Rb4Tl8Re2Tc4O27 [P-1] by ML-DFT-r2SCAN → average LTC at 300 K excluding isotope scattering, from r2SCAN Boltzmann transport calculations 0.4 W/mK
Ba2Tl2CdAg2SnTe7 [C2], temperature: 300 by ML-r2SCAN+rVV10 → average LTC at 300 K excluding isotope scattering, from r2SCAN Boltzmann transport calculations 0.26 W/mK
Ta2NbO8 [C2/m], 300 K by ML-DFT-r2SCAN → κ_lat without phonon-isotope scattering 6 W/mK
Nd3FeGaSe7 [P63], 300 K by ML-DFT-r2SCAN → κ_lat without phonon-isotope scattering 0.7 W/mK
LaScSe3 [Pnma], temperature: 300 by ML-r2SCAN+rVV10 → average LTC at 300 K excluding isotope scattering, from r2SCAN Boltzmann transport calculations 2.0 W/mK
Ca2ScIn2Ga3Ag4Se13 [Pmma] by ML-r2SCAN+rVV10 → average LTC at 300 K excluding isotope scattering, from r2SCAN Boltzmann transport calculations 0.6 W/mK
discandium trisulfide [Ia-3d], temperature: 300 by ML-DFT-r2SCAN → average LTC at 300 K excluding isotope scattering, from r2SCAN Boltzmann transport calculations 6 W/mK
MgCdSeS [P3m1], 300 K by ML-r2SCAN+rVV10 → κ_lat without phonon-isotope scattering 10 W/mK
Ra3Zr3Ag4S11 [P-1], 300 K by ML-r2SCAN+rVV10 → κ_lat without phonon-isotope scattering 0.7 W/mK
InAsO3 [Pnma], temperature: 300 by ML-DFT-r2SCAN → average LTC at 300 K excluding isotope scattering, from r2SCAN Boltzmann transport calculations 8 W/mK
MgMnTe2 [I-42m], at 300 K by ML-r2SCAN+rVV10 → κ_lat without phonon-isotope scattering 11 W/mK
Ag3LiIn2Ga2Te8 [P2] by ML-r2SCAN+rVV10 → average LTC at 300 K excluding isotope scattering, from r2SCAN Boltzmann transport calculations 1.4 W/mK
LaZnAsO [P4/nmm], 300 K by ML-DFT-r2SCAN → κ_lat without phonon-isotope scattering 6 W/mK
Mg2Te3O8 [C2/m], 300 K by ML-r2SCAN+U → κ_lat without phonon-isotope scattering 4 W/mK
CaAuF4 [I4/mcm], 300 K by ML-DFT-r2SCAN → κ_lat without phonon-isotope scattering 4 W/mK
Cs2Al4SiP6 [P-4m2], 300 K by ML-DFT-r2SCAN → κ_lat without phonon-isotope scattering 6 W/mK